Sn3VO5 [Pmmn]
functional: ML-r2SCAN meta-GGA
hole density-of-states effective mass: 6 m₀

BeSc2Se4 [Fd-3m]
functional: ML-HSE06+D3
atomic volume: 21 Å3/atom

Ge15TcTe8Se8 [P1]
functional: ML-r2SCAN+rVV10
estimated lowest direct bandgap including spin-orbit interaction: 0.4 eV

Ra2SrTi3O9 [Cmm2]
functional: ML-HSE06 hybrid DFT
birefringence: 0.07

CsGe2VBr8 [P-3]
functional: ML-r2SCAN+U
J_s: 0.07 T

Ca3AuGe3 [Pmmn]
functional: ML-r2SCAN meta-GGA
reflectance (λ = 550 nm): 45 %

LiInCuSe2S [Cm]
functional: ML-r2SCAN+rVV10
density of states at the Fermi level with spin-orbit coupling: 0.52 per eV per atom

Pm-3m LaPd3(111) on Pnnm InS(010)
functional: ML-r2SCAN+rVV10 with HSE06 band edges
remark: this method failed a lab check
Schottky barrier height for holes: 1.1 eV

amorphous Fe69B18Co13
functional: ML-r2SCAN meta-GGA
remark: a learned potential made the glass
mean coordination number (MCN): 12

strontium orthoborate [C2/m]
functional: ML-r2SCAN meta-GGA
energy difference between the first and second conduction bands: 1.3 eV

Sc2Pu2Co [I4/mmm]
functional: ML-r2SCAN meta-GGA
interconnect figure of merit ρλ: 29 ×10⁻¹⁶ Ω m²

ordered Cd0.5Mg0.5S [I-42d]
functional: ML-r2SCAN meta-GGA
basal-plane hole effective mass: 1.4 m₀

BaCu3 [Pm-3m]
functional: ML-r2SCAN meta-GGA
F_vib(600 K): -219 meV atom⁻¹

tetragonal Hf2Si(001) contact to tetragonal Cu2ZnSiTe4(001)
functional: ML-r2SCAN+rVV10 with HSE06 band edges
remark: this method failed a lab check
Schottky barrier height for holes: 0.3 eV

BiCd2TaO6 [R3]
functional: ML-HSE06 hybrid DFT
estimated lowest direct bandgap including spin-orbit interaction: 3.5 eV

Rb3Li2GaW4O16 [I-42d]
functional: ML-r2SCAN meta-GGA
elastic constant C33: 42 GPa